At the ML-r²SCAN level, monoclinic Mg8Pd2Hf (space group C2/m) shows an imaginary part of the dielectric constant due to interband transitions at 1.25 eV of 38.1.
According to ML-r²SCAN, YMg2Al2 (space group I4/mmm) has an imaginary part of the dielectric constant due to interband transitions at 1.25 eV of 35.3.
At the ML-r²SCAN level, trigonal CoRhSb2 (space group P-3m1) shows an imaginary part of the dielectric constant due to interband transitions at 1.25 eV of 25.9.
According to ML-r2SCAN+rVV10, ScZn3Sb3 (space group P63/m) has an imaginary part of the dielectric constant due to interband transitions at 1.25 eV of 15.9.
According to ML-r²SCAN, Ca2Au3Ga (space group Pmm2) has an imaginary part of the dielectric constant due to interband transitions at 1.25 eV of 13.4.
According to ML-r²SCAN, tetragonal Ru2HfGa (space group P4/mmm) has an imaginary part of the dielectric constant due to interband transitions at 1.25 eV of 7.4.
At the ML-r²SCAN level, tetragonal Al3In14Ga3Ni4 (space group P4mm) shows an imaginary part of the dielectric constant due to interband transitions at 1.25 eV of 51.7.
According to ML-r²SCAN, tetragonal ScNiAgP2 (space group P4/nmm) has an imaginary part of the dielectric constant due to interband transitions at 1.25 eV of 22.3.